Ir2SnTe2 (space group P6_3mc, #186) by ML-r²SCAN+rVV10 => reflectance (450 nm) 45.3 %
CaLa2Pd2 (space group P4/mbm, #127) by ML-DFT-r2SCAN => reflectance (450 nm) 42.9 %
Ge5PC2 (space group I4/mcm) by ML-DFT-r2SCAN => reflectance (450 nm) 43.6 %
CaAu2Pt (space group Pnma, #62) by ML-DFT-r2SCAN => reflectance (450 nm) 48.9 %
Zn2Sc5Al3 (space group Ibam) by ML-DFT-r2SCAN => reflectance (450 nm) 49.6 %
NbRh3Al2 (space group P4/mmm, #123) by ML-DFT-r2SCAN => reflectance (450 nm) 51.1 %
VCuGa (space group P2_1/c, #14) by ML-DFT-r2SCAN => reflectance (450 nm) 52.9 %
WMo3Y2Se4S2 (space group P3m1) by ML-r²SCAN+rVV10 => reflectance (450 nm) 41.8 %
Sr3Pt4In4 (space group Immm, #71) by ML-DFT-r2SCAN => reflectance (450 nm) 48.2 %
Mn3Sn9Pt2Rh4 (space group I4/m, #87) by ML-DFT-r2SCAN => reflectance (450 nm) 51.2 %
SmAu3C (space group Pm-3m, #221) by ML-DFT-r2SCAN => reflectance (450 nm) 41.5 %
DyZr5N4 (space group C2/m, #12) by ML-DFT-r2SCAN => reflectance (450 nm) 45.0 %
Cu4Zn2Sn (space group P1) by ML-DFT-r2SCAN => reflectance (450 nm) 67.3 %
La3RuGa3Sn2 (space group P-62m) by ML-DFT-r2SCAN => reflectance (450 nm) 53.3 %
Zr6ZnIn2 (space group P-62m, #189) by ML-DFT-r2SCAN => reflectance (450 nm) 46.7 %
Mn3RuZn2 (space group Imma, #74) by ML-DFT-r2SCAN => reflectance (450 nm) 54.0 %
Sr5In2Co3Ge5 (space group C2/m, #12) by ML-DFT-r2SCAN => reflectance (450 nm) 44.0 %
Mg3Zn5Co5Sn2Ir5 (space group F-43m, #216) by ML-DFT-r2SCAN => reflectance (450 nm) 51.8 %
La2CuIn (space group P4/mmm) by ML-DFT-r2SCAN => reflectance (450 nm) 56.3 %
YRh2Zn2Si (space group Pnma) by ML-DFT-r2SCAN => reflectance (450 nm) 46.9 %
SrNiIn5 (space group P4/mmm) by ML-DFT-r2SCAN => reflectance (450 nm) 67.0 %
Pd2Ge3 (space group P6_3/mmc, #194) by ML-DFT-r2SCAN => reflectance (450 nm) 62.4 %
Ti2Ir9Zn (space group P-1, #2) by ML-DFT-r2SCAN => reflectance (450 nm) 64.2 %
Ge3Au7Sc4 (space group C2/m, #12) by ML-DFT-r2SCAN => reflectance (450 nm) 52.2 %
SnNbInC (space group P-3m1, #164) by ML-DFT-r2SCAN => reflectance (450 nm) 54.8 %
Y10Mg3Ni (space group P63/mmc) by ML-DFT-r2SCAN => reflectance (450 nm) 54.7 %
NdMg4P12 (space group Im-3, #204) by ML-DFT-r2SCAN => reflectance (450 nm) 38.0 %
Ca2Rh4PdGa3 (space group P-4m2) by ML-DFT-r2SCAN => reflectance (450 nm) 53.9 %
Sc2NiGe2Se2 (space group P1) by ML-DFT-r2SCAN => reflectance (450 nm) 42.8 %
HfTa2W2Mo4 (space group C2/m, #12) by ML-DFT-r2SCAN => reflectance (450 nm) 55.1 %
Hf9Zr6Al2Au3 (space group Pmn21) by ML-DFT-r2SCAN => reflectance (450 nm) 54.1 %
CaNb2In9 (space group I-4c2, #120) by ML-DFT-r2SCAN => reflectance (450 nm) 58.7 %